Surrogate-model predictions

hexagonal Ru(0001) with a tetragonal NbTe4(100) overlayer by estimated r2SCAN+rVV10 -> work of separation 1.8 J/m²
orthorhombic K2PtS2(001) with a tetragonal W5Si3(110) overlayer by estimated r2SCAN+rVV10 (remark: this method failed a lab check: work of separation) -> work of separation 0.5 J/m²
P6/mmm LaCu2(10-10) on Fm-3m CoSi2(110) by estimated r2SCAN+rVV10 -> work of separation 3.1 J/m²
orthorhombic TaNi3(010) with a tetragonal IrO2(100) overlayer by estimated r2SCAN+rVV10 -> work of separation 4.5 J/m²
hexagonal Mg(0001) with a cubic PtIn2(111) overlayer by estimated r2SCAN+rVV10 -> work of separation 1.5 J/m²
cubic BaSnO3(100) with a rhombohedral KLuS2(10-14) overlayer by estimated r2SCAN+rVV10 -> work of separation 2 J/m²
P63mc ZnO(0001)B on I4/mmm Bi2O2Se(112) by estimated r2SCAN+rVV10 -> work of separation 1.7 J/m²
orthorhombic Rb2Se3(110) with an orthorhombic Ba2ZnAs2(110) overlayer by estimated r2SCAN+rVV10 -> work of separation 0.6 J/m²
rhombohedral LaAlO3(10-14) with a monoclinic LaTaO4(001) overlayer by estimated r2SCAN+rVV10 -> work of separation 1.8 J/m²
hexagonal NbN(10-12) with a tetragonal NbIr(101) overlayer by estimated r2SCAN+rVV10 -> work of separation 4.1 J/m²
orthorhombic MgTi2O5(110) with an orthorhombic Si2N2O(110) overlayer by estimated r2SCAN+rVV10 -> work of separation 2.1 J/m²
Pbcn W2C(101) on Pm-3n Nb3Ge(111) by estimated r2SCAN+rVV10 -> work of separation 5.2 J/m²
Fm-3m LaSe(100) on P42/mnm SnO2(100) by estimated r2SCAN+rVV10 (remark: this method failed a lab check: work of separation) -> work of separation 2.5 J/m²
Fm-3m K2Se(111) on Fm-3m Li2S(111) by estimated r2SCAN+rVV10 -> work of separation 0.3 J/m²
tetragonal BaWO4(101) with a hexagonal Tm(10-10) overlayer by estimated r2SCAN+rVV10 (remark: this method failed a lab check: work of separation) -> work of separation 1.2 J/m²
TiO2(112) (I41/amd) with a tetragonal BaO2(001) overlayer by estimated r2SCAN+rVV10 -> work of separation 0.7 J/m²
cubic InP(100) with a cubic LaP(100) overlayer by estimated r2SCAN+rVV10 -> work of separation 1.3 J/m²
cubic BeTe(100) with a cubic V(100) overlayer by estimated r2SCAN+rVV10 (remark: this method failed a lab check: work of separation) -> work of separation 2.3 J/m²
interface between Ta(110) and W2C(101) by estimated r2SCAN+rVV10 (remark: this method has passed no lab check, and failed one on pairs that react) -> work of separation 5.1 J/m²
P63/mmc Tc(10-11) on Fm-3m HfN(100) by estimated r2SCAN+rVV10 -> work of separation 3.6 J/m²
tetragonal InGaAs2(100) [zincblende (110)] with a cubic PtAs2(100) overlayer by estimated r2SCAN+rVV10 -> work of separation 1.3 J/m²
cubic Pt(111) with a hexagonal Pt2Ge(11-21) overlayer by estimated r2SCAN+rVV10 -> work of separation 3.2 J/m²
Fm-3m Li3Sb(110) on I-42d CdSiAs2(110) by estimated r2SCAN+rVV10 -> work of separation 0.9 J/m²
tetragonal CaGeN2(110) with a hexagonal YSF(0001) overlayer by estimated r2SCAN+rVV10 -> work of separation 1.4 J/m²